Ir2VO7 in P2/c by ML-r2SCAN → imaginary dielectric function ε2 (interband only) at 0.75 eV 28
RbAlN2 in Cmcm by ML-r2SCAN → r2SCAN gap without SOC 1.7 eV
Rb6La2YPu3O18 in Cmmm, No. 65 by ML-r²SCAN+U → magnetic energy difference ΔE = E_other − EFM (lowest-energy other order) -2 meV per magnetic atom
CaAgAu4 in I4/mmm, No. 139 by ML-r2SCAN → solar-weighted absorptance of an optically thick sample 30 %
Rh2PdSi in Fm-3m, No. 225 by ML-r2SCAN → dip reflectivity R_dip 50 %
orthorhombic perovskite sodium zinc fluoride by ML-r²SCAN shifted to the HSE06 gap → Δn(589 nm) 0.0015
C8H12CuN6O4 in P-1, No. 2 by ML-r²SCAN+rVV10 → cohesive energy per atom 4.6 eV per atom
Hg3Se2IBr in C2/m, No. 12 by ML-r²SCAN + SOC → r2SCAN+SOC band gap 1.6 eV
MnTe2 (manganese ditelluride) in P-3m1, No. 164 by ML-r²SCAN+rVV10 → largest principal plasma frequency 4.2 eV
Li3SbSe3 in Pna21, No. 33 by ML-r2SCAN → universal anisotropy index A^U 0.28
Zr3TlCuSe4S3 in Cmcm, No. 63, at a temperature of 300 K by ML-r²SCAN+rVV10 → median mean free path of heat carriers 6 nm
CaAs2Ge in I-42m, No. 121 by ML-r2SCAN → dip reflectivity R_dip 36 %
CaMgMo2S8 in I-4m2 by ML-r2SCAN → electron effective mass for density of states calculations 1.1 m0
Sr2Ca9CuAu3 in P3m1 by ML-r2SCAN → L* 87
Hf2Te in P4/nmm, No. 129 by ML-r²SCAN+rVV10 → F_vib(298 K) -47 meV atom⁻¹
TiCaN4 in Pm, No. 6 by ML-r²SCAN+rVV10 → imaginary dielectric function ε2 (interband only) at 1.5 eV 10
KNbB2O6 in Immm, No. 71 by ML-r²SCAN+U and HSE06 → ν of the strongest IR band 1234 cm⁻¹
Ba2CdTe2S in Imm2, No. 44 by ML-r²SCAN+rVV10 → density 5.3 g/cm³
Y5BrO5F8 in C2, No. 5 by ML-r²SCAN+rVV10 shifted to the HSE06 gap → 589 nm absorption coefficient due to k-conserving transitions 0 per μm
ScYIn4 in Pmma, No. 51 by ML-r2SCAN → electronic density of states at the Fermi level N(EF) 0.48 per eV per atom
Mg2Zr2Sc2NiPt in Pmn21, No. 31 by ML-r2SCAN → reflectivity (650 nm) 56 %
CaPdFSi2 in I-4m2 by ML-r2SCAN → plasmonic quality factor −ε1/ε2 at 633 nm 0.1
NiCu3In2 in C2/m, No. 12 by ML-r2SCAN → reflectivity (633 nm) 62 %
BaCu4NiAs4 in P3m1, No. 156 by ML-r2SCAN → imaginary dielectric function ε2 (interband only) at 1 eV 27
Pd4GeSi2 in Cmcm, No. 63 by ML-r2SCAN → imaginary dielectric function ε2 (interband only) at 3 eV 12
EuIr2Mn2 in I4/mmm, No. 139 by ML-r2SCAN → imaginary part of the dielectric constant at a wavelength of 633 nm 23
CaSiNi4 in F-43m, No. 216 by ML-r2SCAN → small-sphere absorption in water over the 700–1350 nm range 4.5 μm²/μm³
CdAs2O6 (cadmium metaarsenate) in P63/mcm, No. 193 by ML-r2SCAN → IR intensity of the most intense mode 3207 km/mol
Au2CaGe2 in P4/nmm, No. 129 by ML-r2SCAN → electronic density of states at the Fermi level N(EF) 0.37 per eV per atom
Sr2BaZnN in P21/m, No. 11 by ML-r2SCAN → bandwidth of hyperbolic dispersion 0.05 eV
Ba2GeSe3F2 in Pnma, No. 62 by ML-r²SCAN and r²SCAN+rVV10 → electronic polarisability 25 Å³ per formula unit
Ba2Ca3Pt2 in C2/m, No. 12 by ML-r2SCAN → imaginary dielectric function ε2 (interband only) at 2 eV 10